Estimates, from a fitted model

ML-estimated bulk modulus B [gigapascals]:
Hf6TlSiC4: 178
RuOTe (P213, #198): 181
Ti2NbS: 155
Zn0.15Mg2.85Sb0.995Bi0.995Te0.01: 43.7
Bi2OBr4: 24.9
Bi2Si0.1Ge0.9O5 (Cmc21): 76
Gd7Te2Pt2 (C2/m, #12): 61
Fe4Yb2O9: 152